Wherever a method is named below, the value is a machine-learned estimate of what it would give, not a calculation or measurement. Some random noise has been added.

Note on the S-on-Ge substitution at the interface of Ge(111) with an overlayer of Zr3Si2 (remark: an idealized interface): interface segregation energy (lowest-energy interface site minus semiconductor bulk site) with ML-predicted r2SCAN is -3.7 eV.
ML-predicted r2SCAN predicts the energy of segregation (dopant at the optimal interface site minus dopant in the semiconductor) for an interstitial C atom at the interface of FeCo2Si (Heusler type) on Si(110) (remark: an idealized interface) to be -1.81 eV.
Density functional theory with ML-predicted HSE06 puts the pair stabilization energy (energy saved by combining two neutral defects into a neutral complex) for an interstitial Ag atom and substitutional Si on the Al site side by side in α-Al2O3 at 0.0 eV.
We consider an overlayer of Ag(111) on VN(001) (rock salt structure) with Mg at an areal density of 4.8 nm^-2 at the buried interface (remark: this method has passed no lab check, and failed one on pairs that react), for which the ML-predicted r2SCAN+rVV10 relaxed film-substrate work of separation is about 1.52 J/m2.
For the neutral binding energy (referenced to the two isolated neutral defects, positive if pairing is favoured) for Se on the P sublattice and the Nb-on-Ga substitution on neighbouring sites in GaP, the ML-predicted HSE06 value is 0.5 eV.
System: a single Hf interstitial adjacent to H at an interstitial site in Al2O3 (R-3c); functional: ML-predicted HSE06; binding energy (neutral pair relative to its separate neutral parts, positive if bound): 2.81 eV.
Within ML-predicted r2SCAN, the relaxed film-substrate work of separation for the NiAl(110)-on-Ta2C(01-12) (anti-CdI2 structure) interface carrying P at 1/4 monolayer coverage (remark: not checked against measurements) comes to about 1.7 J/m2.
Question: For the nearest-neighbour configuration of interstitial C and the Sb_N substitutional defect in β-Si3N4, what is the complex binding energy (sum of the two neutral formation energies minus that of the neutral pair) in ML-predicted HSE06? Answer: 1.27 eV.
Evaluating the sequential binding energy (energy with which the preformed neutral cluster holds one further neutral interstitial) for one N atom in an interstitial position trapped by a dopant-vacancy complex of composition SeV in Ge (Fd-3m) with ML-predicted HSE06 gives 3.3 eV.
[ML-predicted HSE06] The binding energy (neutral pair relative to its separate neutral parts, positive if bound) for wurtzite ZnO with an extra F atom between lattice sites sitting right next to the H-on-O substitution is 1.6 eV.
The energy of segregation (dopant at the optimal interface site minus dopant in the semiconductor) that ML-predicted r2SCAN assigns to an interface between WSi2 (MoSi2 type) and SiGe(110) containing interstitial Al (remark: an idealized interface) is -2.5 eV.
According to ML-predicted r2SCAN, the dopant segregation energy (positive if the dopant prefers the semiconductor interior to every interface site) for Se on the Si sublattice at the interface of RhGa (relaxed from COD 1540930) on SiGe(110) (remark: an idealized interface) equals about -1.70 eV.
For the defect in Ge made by adding one N atom in an interstitial position to a cluster of one S substituted next to a vacancy (remark: all defects neutral), the incremental interstitial binding energy expected from ML-predicted HSE06 is about 3.3 eV.
The ML-predicted r2SCAN value of the segregation energy per dopant atom for interstitial Sc at the interface of EuSi2 on SiGe(001) (remark: an idealized interface) is about -2.6 eV.
Q: What is the ML-predicted HSE06 total binding energy for a vacancy decorated with one Si and one Zn on adjacent substitutional sites in Ge (Fd-3m) (remark: all defects neutral)? A: 0.7 eV.
Turning to Be on the Si sublattice sitting between the TiCr2 film and the Si(111) surface (remark: an idealized interface), the ML-predicted r2SCAN segregation energy amounts to -2.2 eV.
Applied to one Cu atom in an interstitial position at the boundary between Si(001) and a film of ScP (remark: an idealized interface), ML-predicted r2SCAN gives the dopant segregation energy as -0.9 eV.
As for one Mo atom in an interstitial position placed at the V3Ge-on-SiGe(001) interface (remark: an idealized interface), the dopant segregation energy (positive if the dopant prefers the semiconductor interior to every interface site) with ML-predicted r2SCAN comes out at -2.32 eV.
